Properties predicted by machine learning for materials that may not exist

We ran ML-r2SCAN+rVV10 on orthorhombic MnMo<sub>17</sub>O<sub>36</sub> in Amm2, no. 38 and found that its Young's modulus is 273 GPa.